Estimated by a model fitted to DFT

Q: What does surrogate HSE give for the gallium-sodium pair (Ga_{Al}–Na_{Al}) in theta-Al2O3 (C2/m) (remark: shallow levels aren't counted)?
A: The (+1/0) charge transition level above the VBM is 0.41 eV.